Estimates, from a fitted model

compound | ML-estimated volume per atom [Å³]
GaCoPC8O8, 16.80
CaSb$_2$HF$_{13}$, 14.92
CrCuO$_2$S$_6$, 20.1
monoclinic InTeS$_2$N$_2$Cl$_5$ (P2$_1$/c), 26.1
Mn$_3$C$_2$, 9.14
SnHgBaSe$_4$, 31.1
Ru$_3$Zn$_{10}$Se$_2$S$_{14}$, 19.70
HgAg$_2$SeI$_2$, 31.6
La$_{0.58}$Ba$_{0.42}$TiO$_3$, 12.76
Mg2C, 13.51
Pnma Ca2.91Tb2.09Ge4, 24.6
monoclinic AlNa$_3$H$_{11}$SiN (C2/c), 10.90
CsHgAsPd$_3$S$_6$, 23.5
AuPPbS4, 23.2
CoTbGe$_2$, 17.57
SbMo2O2, 15.32